Q: What does ML-r2SCAN meta-GGA give for Y3Ru [Pnma]?
A: The bulk modulus is 60 GPa.

Task: estimate the ML-r2SCAN meta-GGA result for Sr3IrO6(100) surface [P21/c].
Answer: surface energy 1.08 J/m²

Task: estimate the ML-r2SCAN meta-GGA result for BaSr5O6 [C2/m] (remark: without LO-TO splitting).
Answer: highest zone-center phonon 421 cm⁻¹

Task: estimate the ML-r2SCAN+rVV10 result for HgAuSb2 [P21/c].
Answer: estimated band gap 0.00 eV